Machine-learning estimates, not calculations

Crystal, Method, Remark, Work of separation [J/m²]
K(110) on Ti-ended Ti3AlC2(0001) (312 MAX structure), ML-predicted r2SCAN+rVV10, "this method has passed no lab check, and failed one on pairs that react", 0.85
Pm-3m YMg(100) on P63/mmc AuSn(10-10), ML-predicted r2SCAN+rVV10, -, 2.61
ZrTe(10-10) (P-6m2)/Sb2Se3(100) (Pnma) stack, ML-predicted r2SCAN+rVV10, this method failed a lab check: work of separation, 0.35
R-3m PdCoO2(01-12) on P-6m2 MoC(10-10), ML-predicted r2SCAN+rVV10, -, 2.83
BiTi8O7(010) (Cmmm)/NdBO3(100) (Pnma) stack, ML-predicted r2SCAN+rVV10, this method failed a lab check: work of separation, 1.46
Pt3Sn(111) on Mo2C(101) (ζ-Fe2N structure), ML-predicted r2SCAN+rVV10, "this method has passed no lab check, and failed one on pairs that react", 3.58
P4/mbm V3B2(100) on P6/mmm NbB2(10-11), ML-predicted r2SCAN+rVV10, -, 4.31
SrTl(111) (Pm-3m)/Ni(100) (Fm-3m) stack, ML-predicted r2SCAN+rVV10, -, 2.44
FeS2(100) (Pa-3)/ZnGeP2(100) (I-42d) stack, ML-predicted r2SCAN+rVV10, -, 1.18
P-3m1 CaMg2As2(0001) on Fm-3m MgO(100), ML-predicted r2SCAN+rVV10, -, 0.6
TaB2(10-11) (P6/mmm)/MgI2(01-11) (P-3m1) stack, ML-predicted r2SCAN+rVV10, this method failed a lab check: work of separation, 0.48
Er(10-10) (P63/mmc)/YSi2(10-11) (P6/mmm) stack, ML-predicted r2SCAN+rVV10, -, 2.56
Fm-3m KBr(100) on Fm-3m CaF2(110), ML-predicted r2SCAN+rVV10, -, 0.29
Ti2AlC(0001) (P63/mmc)/ZrS2(0001) (P-3m1) stack, ML-predicted r2SCAN+rVV10, this method failed a lab check: work of separation, 2.76
IrO2(110) (rutile type) covered by CuZn(110), ML-predicted r2SCAN+rVV10, "this method has passed no lab check, and failed one on pairs that react", 2.47
Hf(10-11) (P63/mmc)/YCo5(10-10) (P6/mmm) stack, ML-predicted r2SCAN+rVV10, -, 5.01